# Properties predicted by machine learning for materials that may not exist

Zn2Sn2AsP3 (C2, #5), antimony substitutional on tin by ML-DD-RSH-CAM (remark: further charges may be stable) -> transition level above valence band (+1/0) 1.29 eV
BaIr3Ga2 (P6/mmm, #191), Ba_Ir–Ir_Ba double antisite, charge: 0 by ML-DFT-r2SCAN -> energy to exchange two nearby atoms 5.40 eV
Li3Fe(BO3)2 (P-1), (100) surface, from the bulk band edges by ML-r²SCAN+U -> ionization energy 6.28 eV
MgPa2O6 (P42/mnm, #136), protactinium interstitial by ML-r²SCAN with HSE06 band edges (remark: further charges may be stable) -> transition level above valence band (0/-1) 4.17 eV